Machine-learning estimates, not calculations

{"compound": "P4/mmm CuAu(110) on Cmcm SrSn(111)", "method": "surrogate r²SCAN+rVV10", "work of separation per unit area [J/m^2]": 1.88}
{"compound": "cubic LaNi2(100) on cubic TiTc(111)", "method": "surrogate r²SCAN+rVV10", "work of separation per unit area [J/m^2]": 3.53}
{"compound": "tetragonal TiAl3(101) on monoclinic MoTe2(001)", "method": "surrogate r²SCAN+rVV10", "work of separation per unit area [J/m^2]": 1.14}
{"compound": "orthorhombic SrHfO3(001) on tetragonal AlInP2(112) [zincblende (110)]", "method": "surrogate r²SCAN+rVV10", "work of separation per unit area [J/m^2]": 1.62}